Rough figures, taken from calculations and perturbed at random.

Turning to Ni3C (10-14) (R-3c)/Rb2PtCl6 (100) (Fm-3m) (remark: this method failed a lab check: a barrier's change between two metals on one substrate), the approximate r²SCAN+rVV10 with HSE06 band edges hole barrier height amounts to about 2.66 eV.
Here the hole barrier height for Nb3Zr on amorphous SiO2 (remark: a learned potential made the glass; doubtful) is given by approximate r²SCAN with HSE06 band edges as about 5.1 eV.
In approximate r²SCAN with HSE06 band edges, the hole barrier height associated with the V2B3/Si (100) interface (remark: this method failed its lab check) is 0.3 eV.
The hole barrier height for NbN (100) (Fm-3m)/Ba3As2O8 (01-12) (R-3m) (remark: this method failed a lab check: a barrier's change between two metals on one substrate), according to approximate r²SCAN+rVV10 with HSE06 band edges, is 4.7 eV.
For ZrO2 with a crystalline Pt3Al overlayer, interfacial oxygen 2 nm⁻² (remark: a learned potential made the glass; doubtful), approximate r²SCAN with HSE06 band edges gives the hole barrier height as about 2.7 eV.
The hole barrier height for VP (10-10) (P63/mmc)/MgSiN2 (100) (Pna21) (remark: this method failed a lab check: a barrier's change between two metals on one substrate), according to approximate r²SCAN+rVV10 with HSE06 band edges, is 2.56 eV.
What does approximate r²SCAN+rVV10 with HSE06 band edges give for the hole barrier height of Ti3InN (110) (Pm-3m)/CdS (110) (F-43m) (remark: this method failed a lab check: a barrier's change between two metals on one substrate)? 2.27 eV.
Turning to the TiNi2Ga/AlGaN2 (000-1) interface (remark: this method failed its lab check), the approximate r²SCAN with HSE06 band edges hole barrier height amounts to 2.77 eV.
In this work, the hole barrier height for the Sb/Ga2AsSb (001) interface (remark: this method failed a lab check: a barrier's change between two contacts on one III–V crystal; this method failed a lab check: a barrier's change between two nitrides or other such compounds on Si or Ge) at the approximate r²SCAN with HSE06 band edges level is 0.86 eV.
Note on Zr5Ge3 on BeTe(001) (remark: this method failed its lab check): hole barrier height with approximate r²SCAN with HSE06 band edges is 0.7 eV.
The approximate r²SCAN+rVV10 with HSE06 band edges functional places the hole barrier height for Pd (100) (Fm-3m)/Nb2Se9 (001) (P-1) (remark: this method failed a lab check: a barrier's change between two metals on one substrate) at 1.0 eV.
Note that the approximate r²SCAN+rVV10 with HSE06 band edges hole barrier height for P4/mmm FePt(100) on P-4m2 HgCdTe2(100) [zincblende (110)] (remark: this method failed a lab check: a barrier's change between two metals on one substrate) is about 0.55 eV.
Method: approximate r²SCAN with hybrid band edges; property: hole barrier from Si into Sr0.8Si0.2O1.2; structure: the Si–Sr0.8Si0.2O1.2 interface (remark: a learned potential made the glass; this method failed its lab check); value: 2.9 eV.
With exchange and correlation described by approximate r²SCAN with HSE06 band edges, the hole barrier height for the ZrVSi/AlGaN2 (000-1) interface (remark: this method failed its lab check) is 3.0 eV.
At the approximate r²SCAN with HSE06 band edges level, the hole barrier height for the HfW2/GaP (100) interface (remark: this method failed its lab check) is 1.4 eV.
Estimated hole barrier height for the In/GaSb (110) interface (remark: this method failed a lab check: a barrier's change between two contacts on one III–V crystal; this method failed a lab check: a barrier's change between two nitrides or other such compounds on Si or Ge) (approximate r²SCAN with HSE06 band edges): 0.32 eV.
